- hexagonal Hf5CuSb3 [P63/mcm]: ML-r²SCAN+rVV10 formation enthalpy -0.58 eV atom⁻¹
- tetragonal KSH [I4/m]: ML-r2SCAN formation enthalpy -0.92 eV atom⁻¹
- monoclinic Y3Lu3UO12 [C2]: ML-r2SCAN formation enthalpy -3.81 eV atom⁻¹
- monoclinic TlCa7YbCu7F32 [P2]: ML-r²SCAN+U formation enthalpy -3.13 eV atom⁻¹
- monoclinic Al5Ge2As3 [Cm]: ML-r²SCAN+rVV10 formation enthalpy -0.31 eV atom⁻¹
- hexagonal AlSi3N5 [P63]: ML-r2SCAN formation enthalpy -1.26 eV atom⁻¹
- triclinic TaRhGe [P1]: ML-HSE06 formation enthalpy -0.61 eV atom⁻¹
- orthorhombic Ag2MgGeSe2S2 [Pmn21]: ML-HSE06 formation enthalpy -0.62 eV atom⁻¹